NbRh3/Ge(110) contact | ML-r²SCAN with HSE06 band edges (remark: this method failed a lab check) | Schottky barrier Φ_n 0.58 eV
La3YAl4Te12 (Pc), La migration by the vacancy mechanism, charge: 3, path: the easiest | ML-r²SCAN on a learned potential's paths | barrier height for migration 1.63 eV
CrN8Nd4Ta2Tb (C2, No. 5), (20-1) slab | an ML model of the study of adsorption in HSE06 (starting from r²SCAN+rVV10's structures) | H adsorption energy (HSE06) -0.87 eV
TbGa3Fe4O12 (terbium gallium iron oxide) (Im-3, No. 204) | ML-r²SCAN+U and PBEsol+U | ε(0) 31.2
FeO4Sb (P21/m, No. 11), (Fe_Sb + Sb_Fe) defect complex, charge: 0 | ML-r²SCAN+rVV10 | formation energy of a pair of neighbouring anti-site defects 1.45 eV
Mg3Fe2NiP2O12 (P-1) | ML-r²SCAN+U | m_h* 11.2 m_e
Al3Hg3O14Si2Ta (P321, No. 150) | ML-hybrid DFT (HSE06) | ε_∞ 3.50
Li3CeBi2Te6 (C2/m) | ML-DFT (r2SCAN) | average electron effective mass 2.12 m_e
Al5CoIrRh6Si (Pm-3m, No. 221) | ML-DFT (r2SCAN) | compression modulus 228 GPa
SrZr0.75Ti0.25O3/AgTaO3 heterojunction, coherently strained to (001)-oriented SrSn0.75Ti0.25O3 | an ML model of a dielectric-dependent hybrid + spin-orbit coupling (remark: this method failed a lab check) | E_v(SrZr0.75Ti0.25O3) - E_v(AgTaO3) -0.85 eV
SnCoMo (Cmcm), (010) surface | ML-DFT (r2SCAN) | workfunction 4.47 eV
ThMn12 intermetallic (I4/mmm, No. 139) | ML-DFT (r2SCAN) | compression modulus 70 GPa
NiAs (nickel arsenide) (P63/mmc, No. 194), (10-10) slab | an ML model of the study of adsorption in HSE06 (starting from r²SCAN's structures) | E_ads of OH (HSE06) 0.49 eV
Mg2PtSn2 (P-1) | ML-DFT (r2SCAN) | formation energy from the elements -0.42 eV per atom
Ba2ZnN2(110) (I4/mmm)/InP(110) (F-43m) stack | ML-r²SCAN+rVV10 with HSE06 band edges | E_v(Ba2ZnN2) - E_v(InP) -0.17 eV
Al2MoO6Sc (R-3, No. 148) | ML-r²SCAN+U, with HSE06's ε∞ | ε(0) 11.8